Compound  Space group  Theory  Result
triclinic ordered Ge0.3125Si0.6875  P1, triclinic  ML-DFT (r2SCAN)  effective mass of a hole (m*_h) 0.30 m₀
Cs2CeBr4Cl2  C2/m  ML-r2SCAN+rVV10  effective mass of a hole (m*_h) 2.4 m₀
rhombohedral thallium tin bromide (Tl3SnBr6)  R-3, rhombohedral  ML-r2SCAN+rVV10  effective mass of a hole (m*_h) 2.2 m₀
monoclinic Li2P2S6  C2/m, monoclinic  ML-HSE06 with spin-orbit coupling where it matters, averaged at 300 K  HSE06 mean hole effective mass m_h* 1.4 m₀